Provenance: each value below was estimated by a machine-learned model emulating the named method, and none was calculated or measured. Some random noise has been added.

For the Ti interstitial paired with Nb on the Ge sublattice at nearest-neighbour distance in Ge (Fd-3m), the pair binding energy (energy of the isolated neutral defects minus that of the neutral pair) at the ML-estimated HSE06 level of theory is 1.7 eV.
If ML-estimated HSE06 is used for one Pt atom in place of a host B atom and one W atom in an interstitial position side by side in BN (P63/mmc), the resulting binding energy (energy released when two neutral defects form a neutral pair) is about 2.4 eV.
Going by ML-estimated r2SCAN, the interface segregation energy for interstitial Zn at the plane of contact between Hf3Si2 (U3Si2 type) and Si(001) (remark: an idealized interface) should be -1.7 eV.
The ML-estimated r2SCAN+rVV10 value of the relaxed work of separation for a layer of Fe(110) on a substrate of rock salt-type TiN(001) with H at 0.40 monolayer coverage sandwiched between them (remark: this method has passed no lab check, and failed one on pairs that react) is about 1.6 J/m2.
Result for substitutional N located at the Si(001)/BaGe (relaxed from COD 2311050) boundary (remark: an idealized interface), ML-estimated r2SCAN level, minimum segregation energy (interface minus semiconductor interior, at the most favourable site): -1.6 eV.
Evaluating the relaxed work of separation (impurity left on the energetically preferred surface) for In(101) bonded to ScPO4(100) (zircon structure) with 7.0 atoms/nm² of S in between (remark: not checked against measurements) with ML-estimated r2SCAN gives 0.3 J/m².
If ML-estimated r2SCAN is used for an interstitial Cl atom at the plane of contact between Ta (bcc) and SiGe(110) (remark: an idealized interface), the resulting interfacial dopant segregation energy is about -2.0 eV.
The ML-estimated r2SCAN value of the dopant segregation energy (best interface site relative to the semiconductor interior, negative if the interface is preferred) for the TiPt3 (relaxed from COD 1539263)/Ge(001) interface with Li at an interstitial site (remark: an idealized interface) is -1.0 eV.
Using ML-estimated r2SCAN, we find that the interfacial segregation energy (energy at the preferred interface site, taking the semiconductor interior as zero) for Te on the Si sublattice at the Si(110) face beneath a layer of Hf4CuSi4 (remark: an idealized interface) is -2.82 eV.
